| crystal | symmetry | functional | elastic constant (C12) [GPa] |
|---|---|---|---|
| Ca3Ta3Ga3Fe7Ir7 | P-62m | ML-r²SCAN | 120 |
| SrNiRhO5 | Imm2, No. 44 | ML-r²SCAN | 65 |
| MgGeBi2 | R-3m | ML-r2SCAN+rVV10 | 36 |
| Ba14Y24Cu5Pt14 | C2/m | ML-r²SCAN | 23 |
| HfIrSiTe6 | P312 | ML-r²SCAN | 27 |
| C$_{14}$H$_4$N$_2$O$_8$Cd$_2$ | P4$_2$/mnm, #136 | ML-r2SCAN+rVV10 | 30 |
| Rh5Ru6Si | P2/m | ML-r²SCAN | 196 |
| potassium plumbate | Cmc2$_1$, #36 | ML-r²SCAN | 28 |
| CaNb4(PF4)6 | P-1 | ML-r2SCAN+U | 9 |
| Sn$_6$Co$_8$Al$_2$Y$_3$La | P4/mmm, #123 | ML-r²SCAN | 49 |
| Zr5Si3Se | P63/mcm | ML-r²SCAN | 82 |
| In$_4$MnCuSe$_8$ | R3m, #160 | ML-r2SCAN+rVV10 | 52 |
| SnPdAg2 | P4/mmm | ML-r²SCAN | 99 |
| GaNiFeTa | F-43m, #216 | ML-r²SCAN | 174 |
| Cu3WO5 | Pmmm | ML-r2SCAN+U | 69 |
| SnLi$_2$Te$_3$ | Ama2, #40 | ML-r2SCAN+rVV10 | 15 |
| BiHf2Se4 | C2/m | ML-r²SCAN | 29 |
| La3AsO3 | R-3 | ML-r²SCAN | 62 |
| NiGa$_5$ | Cm, #8 | ML-r²SCAN | 58 |
| BiY$_2$S | R-3m, #166 | ML-r2SCAN+rVV10 | 40 |
| Pd$_3$C | P6$_3$22, #182 | ML-r²SCAN | 157 |
| SnNiSr | P6$_3$/mmc, #194 | ML-r²SCAN | 54 |
| WAg$_2$H$_6$ | Immm, #71 | ML-r²SCAN | 45 |
| LiH$_3$Se$_2$O$_6$ | P2$_1$/c, #14 | ML-r²SCAN | 17 |